Surrogate-model predictions

rock-salt MgO, complex of the Br_O substitutional defect and one B atom in place of a host Mg atom at nearest-neighbour separation | ML-HSE06 | binding energy when E_F lies at mid-gap 0.94 eV
4H-SiC, substitutional Se on the Si sublattice beside Be replacing a C atom | ML-estimated HSE06 (remark: shallow levels aren't counted) | 0/-1 transition level relative to the CBM (downward) 0.07 eV
monoclinic ZrO2 in P21/c, B_Zr-Na_Zr complex | ML-predicted HSE06 (remark: shallow levels aren't counted) | (-2/-4) level measured from the valence band maximum 2.15 eV
zinc-blende InP in F-43m, Mn at an In site paired with the P vacancy | ML-predicted HSE06 | binding energy (positive if they attract) (Mn_In(-1) + v_P(0) → Mn_In–v_P(-1)) 0.81 eV
alpha-Al2O3 in R-3c, C_O-Fe_Al complex | estimated HSE06 | binding energy (positive if they attract) (C_O(0) + Fe_Al(0) → C_O–Fe_Al(0)) 1.19 eV
bulk 2H-MoS2, V_Mo defect paired with Sn on the Mo sublattice at nearest-neighbour distance | ML-estimated HSE06 (remark: shallow levels aren't counted) | E(-1/-2) − E_VBM 0.49 eV
HfSiO4 in I41/amd, cadmium atom occupying a hafnium site beside carbon replacing an oxygen atom | ML-HSE06 | binding energy (positive if they attract) (C_O(+6) + Cd_Hf(-1) → C_O–Cd_Hf(+5)) 3.14 eV
cassiterite (SnO2), F atom at an interstitial site beside substitutional C on the O sublattice | estimated HSE06 | complex binding energy, C_O(+4) + F_i(0) → C_O–F_i(+4) 2.02 eV
hexagonal La2O3 in P-3m1, substitutional manganese on the lanthanum sublattice beside cadmium in place of one lanthanum atom | ML-predicted HSE06 (remark: shallow levels aren't counted) | transition level above valence band (-3/-4) 5.09 eV
beta-Ga2O3 in C2/m, Ag substituting for Ga adjacent to an interstitial F atom | surrogate HSE06 (remark: shallow levels aren't counted) | transition level above valence band (+1/0) 0.62 eV
rutile GeO2, interstitial As atoms carrying total charge +3 | ML-predicted HSE06 | kinetic barrier to long-range diffusion 1.8 eV
ceria (CeO2), one Zn atom in place of a host Ce atom in the first coordination shell of interstitial Ni | ML-HSE06 (remark: shallow levels aren't counted) | position of the 0/-1 level above the VBM 2.41 eV
silicon, interstitial Cu next to interstitial F | estimated HSE06 (remark: shallow levels aren't counted) | thermodynamic charge transition level (+2/0) from the valence band 0.27 eV
zinc-blende BN, nearest-neighbor pair of substitutional arsenic on the nitrogen sublattice and silver replacing a boron atom | estimated HSE06 | binding energy in the neutral charge state 2.32 eV
C in Fd-3m, nearest-neighbor pair of substitutional antimony on the carbon sublattice and magnesium replacing a carbon atom | estimated HSE06 (remark: shallow levels aren't counted) | position of the +1/0 level above the VBM 3.18 eV
α-quartz SiO2, P on Si's site next to interstitial H | ML-estimated HSE06 | binding energy (positive if they attract) (P_Si(-1) + H_i(-1) → P_Si–H_i(-2)) 0.09 eV